Values estimated by a neural network for real and hypothetical materials (not simulated directly)

At the ML-DFT (r2SCAN) level, amorphous Si58Mo42 oxide (remark: a learned potential made the glass) shows a static relative permittivity ε_r of 6.39.
At the ML-DFT (r2SCAN) level, amorphous Sc13.3Ta9.4Si9.4Mg2.8O65.1 (remark: a learned potential made the glass) shows a static relative permittivity ε_r of 13.2.
At the ML-DFT (r2SCAN) level, amorphous Hf55Si45 oxynitride with 18% N (remark: a learned potential made the glass) shows a static relative permittivity ε_r of 12.2.
At the ML-DFT (r2SCAN) level, amorphous SiN0.064 (ρ = 2.344 g/cm³) (remark: a learned potential made the glass) shows a static relative permittivity ε_r of 16.8.